Surrogate-model predictions

cubic Cu₃Au (111)/fcc Ag (111) interface / surrogate r2SCAN+rVV10 / work of separation: 2.44 J/m²
monoclinic TaS₃ (101̄)/monoclinic PrCuS₂ (001) interface / surrogate r2SCAN+rVV10 (remark: this method failed a lab check: work of separation) / work of separation: 0.35 J/m²
orthorhombic CoGe₂ (110)/fcc Al (111) interface / surrogate r2SCAN+rVV10 / work of separation: 2.61 J/m²
cubic ScF₃ (100)/cubic BeS (110) interface / surrogate r2SCAN+rVV10 / work of separation: 0.82 J/m²
cubic CoAl (110)/cubic ScSb (100) interface / surrogate r2SCAN+rVV10 / work of separation: 2.1 J/m²
hexagonal ZrB₂ (101̄1)/monoclinic Ni₃Sn₄ (201̄) interface / surrogate r2SCAN+rVV10 / work of separation: 2.58 J/m²
tetragonal Mn₂Au (110)/fcc Al (100) interface / surrogate r2SCAN+rVV10 / work of separation: 2.69 J/m²
delafossite PtCoO₂ (0001)/tetragonal VNi₃ (112) interface / surrogate r2SCAN+rVV10 / work of separation: 6.13 J/m²